Rough figures, taken from calculations and perturbed at random.

This section concerns the scandium–tantalum complex (Sc_Zr–Ta_Zr) in m-ZrO2, whose lowest energy found at a separation of 4.56 Å relative to the nearest-neighbor pair (charge state 0) in approximate r2SCAN meta-GGA is about 0.0 eV.
What does approximate r2SCAN meta-GGA give for the lowest energy found at a separation of 3.64 Å relative to the nearest-neighbor pair (charge state 0) of the carbon–titanium complex (C_N–Ti_Al) in wurtzite AlN? about 0.9 eV.
For the chlorine–copper complex (Cl_O–Cu_Zn) in wurtzite ZnO, the lowest energy found at a separation of 4.57 Å relative to the nearest-neighbor pair (charge state 0) at the approximate r2SCAN meta-GGA level of theory is 0.69 eV.
The approximate r2SCAN meta-GGA result for the lowest energy found at a separation of 4.21 Å relative to the nearest-neighbor pair (charge state -2) of the sodium–sodium complex (Na_Mg–Na_Mg) in MgO (Fm-3m, no. 225) is 0.06 eV.
Based on approximate r2SCAN meta-GGA, the lowest energy found at a separation of 4.9 Å relative to the nearest-neighbor pair (charge state -2) for N on O's site next to N on O's site in HfSiO4 (I41/amd) is estimated at about -0.03 eV.
Entry for Ga on As's site next to Se on As's site in zinc-blende GaAs (F-43m): approximate r2SCAN meta-GGA lowest energy found at a separation of 5.67 Å relative to the nearest-neighbor pair (charge state -1) = -0.04 eV.
The approximate r2SCAN meta-GGA number for the lowest energy found at a separation of 3.73 Å relative to the nearest-neighbor pair (charge state +2) of the tin–vacancy complex (Sn_Hf–V_O) in monoclinic HfO2 (P21/c, no. 14) is about 0.20 eV.
For the sodium–vacancy complex (Na_Sr–V_O) in antiferrodistortive SrTiO3 (remark: sensitive to the host's soft mode; the perfect host can distort, which the reference lacks), approximate r2SCAN meta-GGA gives the lowest energy found at a separation of 4.84 Å relative to the nearest-neighbor pair (charge state +1) as -0.08 eV.
Going by approximate r2SCAN meta-GGA, the lowest energy found at a separation of 4.7 Å relative to the nearest-neighbor pair (charge state -2) for the gallium–indium complex (Ga_As–In_Ga) in cubic GaAs should be about 0.1 eV.
For the selenium–silicon complex (Se_As–Si_As) in ZB GaAs, the approximate r2SCAN meta-GGA lowest energy found at a separation of 5.67 Å relative to the nearest-neighbor pair (charge state 0) is 0.09 eV.
Q: What is the approximate r2SCAN meta-GGA lowest energy found at a separation of 4.36 Å relative to the nearest-neighbor pair (charge state 0) for the germanium–titanium complex (Ge_Si–Ti_Si) in 4H-SiC? A: about 0.0 eV.
For the fluorine–lanthanum complex (F_O–La_Hf) in HfO2 (Pca21, no. 29), the lowest energy found at a separation of 4.46 Å relative to the nearest-neighbor pair (charge state 0) at the approximate r2SCAN meta-GGA level of theory is about 0.40 eV.
Approximate r2SCAN meta-GGA predicts the lowest energy found at a separation of 5.02 Å relative to the nearest-neighbor pair (charge state +2) for the hafnium–vacancy complex (Hf_Zr–V_O) in monoclinic ZrO2 (P21/c, no. 14) to be about 0.00 eV.
